Machine-learning estimates, not calculations

## bulk hexagonal BN, In-on-B substitution with substitutional N on the B site as its nearest neighbour
ML-predicted HSE06 results
pair binding energy at total charge 0: 0.92 eV

## zinc-blende GaAs [F-43m], Nb_Ga-Sr_Ga pair
ML-predicted HSE06 results
neutral-state association energy: 1.05 eV

## 3C-SiC, B on Si's site next to Be on Si's site
ML-predicted HSE06 results
E_B (neutral): 0.63 eV

## HfZrO4 [Pc], nearest-neighbour pair of one Sr atom in place of a host Hf atom and the O interstitial, an ordered alloy
estimated HSE06 results
binding energy (positive if they attract) (Sr_Hf(0) + O_i(0) → Sr_Hf–O_i(0)): 1.46 eV

## β-Ga2O3 [C2/m], Ge on Ga's site next to interstitial C
surrogate HSE06 results
binding energy (attraction positive) for Ge_Ga(+1) + C_i(0) + 2 e⁻ → Ge_Ga–C_i(-1): 0.18 eV

## wurtzite GaN, nearest-neighbor pair of a Re_Ga substitution and O substituting for N
ML-HSE06 results
Fermi-level-dependent binding energy at the conduction band's bottom: 0.91 eV

## bulk 2H-WS2, Co_i defect in the first coordination shell of Re occupying one W site
estimated HSE06 results
binding energy (positive if they attract) (between neutral defects): 0.54 eV

## litharge-type SnO, Sr-on-Sn substitution adjacent to a single K atom replacing Sn
surrogate HSE06 results
binding energy for K_Sn(-1) + Sr_Sn(0) → K_Sn–Sr_Sn(-1): 0.01 eV

## alpha-Al2O3 [R-3c], 1NN complex of the N-on-O substitution with W at a site normally held by Al
ML-predicted HSE06 results
binding energy (positive if they attract) (between neutral defects): 3.69 eV

## monoclinic ZrO2 [P21/c], single C atom replacing O and substitutional Na on the Zr site side by side
estimated HSE06 results
energy gain upon C_O(+4) + Na_Zr(-3) → C_O–Na_Zr(+1): 3.7 eV

## zinc-blende SiGe [F-43m], extra, interstitial O atom beside a Na atom occupying a Ge site, an ordered alloy
surrogate HSE06 results
defect-pair binding energy for Na_Ge(0) + O_i(0) → Na_Ge–O_i(0): 1.19 eV

## anatase TiO2 [I41/amd], nearest-neighbor pair of an extra, interstitial carbon atom and substitutional copper on the titanium sublattice
surrogate HSE06 results
neutral binding energy: 6.91 eV

## wurtzite AlN [P63mc], complex of a Sc atom occupying an Al site and a W atom occupying an Al site
surrogate HSE06 results
binding energy for Sc_Al(0) + W_Al(+1) → Sc_Al–W_Al(+1): 0.13 eV

## CaF2 [Fm-3m], Ti atom occupying a Ca site beside a Cd atom occupying a Ca site
ML-predicted HSE06 results
energy released by the reaction Cd_Ca(-1) + Ti_Ca(0) → Cd_Ca–Ti_Ca(-1): 0.53 eV

## ZrSiO4 [I41/amd], In at a Si site paired with a N atom at an interstitial site
ML-estimated HSE06 results
neutral complex dissociation energy: 2.62 eV

## diamond cubic Si [Fd-3m], Bi replacing a Si atom paired with a Cl_Si substitution
ML-HSE06 results
binding energy of the pair in charge state +1: 1.24 eV

## wurtzite ZnO [P63mc], F_O-Sb_Zn pair
ML-predicted HSE06 results
energy lowering upon pairing, F_O(+1) + Sb_Zn(+1) + e⁻ → F_O–Sb_Zn(+1): 0.19 eV

## bixbyite In2O3 [Ia-3], Hf at an In site next to Se on the O site
ML-predicted HSE06 results
binding energy (positive if they attract) (Hf_In(+1) + Se_O(0) → Hf_In–Se_O(+1)): -0.17 eV

## rutile SnO2 [P42/mnm], Zn on Sn's site next to interstitial Fe
ML-predicted HSE06 results
energy gain upon Zn_Sn(-2) + Fe_i(+2) → Zn_Sn–Fe_i(0): 2.8 eV

## zinc-blende BAs, Fe on B's site next to Te on As's site
estimated HSE06 results
binding energy when E_F lies at the conduction band's bottom: 0.81 eV

## zinc-blende GaP, I_P-Se_P pair
surrogate HSE06 results
binding energy of the complex formed via I_P(0) + Se_P(+1) → I_P–Se_P(+1): 0.04 eV

## low quartz (SiO2), C_O substitution paired with a Be interstitial
ML-estimated HSE06 results
binding energy (positive if they attract) (C_O(-1) + Be_i(+2) → C_O–Be_i(+1)): 4.7 eV

## 2H-MoS2 [P63/mmc], single Cl atom replacing S paired with substitutional Ca on the Mo site at nearest-neighbour distance
estimated HSE06 results
neutral-state association energy: 1.97 eV

## rhombohedral LaAlO3 [R-3c], Ca on La's site next to interstitial vanadium (V, which isn't a vacancy)
surrogate HSE06 hybrid DFT results
binding energy Eb (> 0 is attractive) for Ca_La′ + vanadium_i^{••••} ⇌ (Ca_La-vanadium_i)^{•••}: 1.27 eV

## diamond-cubic Ge [Fd-3m], complex of C in place of one Ge atom and an extra, interstitial Ni atom
ML-predicted HSE06 results
binding energy (positive if they attract) (Fermi level at mid-gap): 0.21 eV

## Si2N2O [Cmc21], first-neighbour pair formed by Mn at an interstitial site and N on the O sublattice
estimated HSE06 results
binding energy for all-neutral constituents: 3.45 eV

## InGaZnO4 [P2/m], single Cr interstitial in the first coordination shell of Ge occupying one In site, an ordered alloy
ML-estimated HSE06 results
complex binding energy for total charge +2: -0.16 eV

## cubic C [#227], defect pair of platinum at a substitutional site and a vanadium interstitial
ML-predicted hybrid DFT (HSE06) results
E_bind (isolated defects minus complex) for neutral defects: 5 eV

## monoclinic HfO2, interstitial Na atom in the first coordination shell of Mg substituting for Hf
estimated HSE06 results
charge-conserving binding energy for Mg_Hf(0) + Na_i(+1) → Mg_Hf–Na_i(+1): 0.57 eV

## In0.5Ga0.5As, with In and Ga in alternate (001) planes (the real alloy is mostly random), Ge on In's site next to Mo on Ga's site
ML-HSE06 results
pair binding energy for a Fermi level at the conduction band's bottom: -0.01 eV

## α-quartz GeO2, Ta atom occupying a Ge site beside Se on the O site
surrogate HSE06 results
stabilization energy of the pair in Se_O(0) + Ta_Ge(0) → Se_O–Ta_Ge(0): 0.34 eV

## bixbyite Y2O3, Ta-on-Y substitution with the S-on-O substitution as its nearest neighbour
ML-HSE06 results
reaction energy gain for S_O(0) + Ta_Y(-1) → S_O–Ta_Y(-1): 0.97 eV